Surrogate-model predictions

ML-r2SCAN+rVV10 run on cubic V3Sb (110)/tantalum nitride (10-10) (P-62m) junction finished: work of separation = 5.6 J/m²